Properties predicted by machine learning for real and hypothetical materials.

Mg2C3 in C2/m, interstitial H | an ML model of the study of a defect (r²SCAN, against HSE06's band edges, with one trapped carrier's self-interaction removed) (remark: further charges may be stable) | defect's formation energy in mid-gap, under the growth that favours it 1.60 eV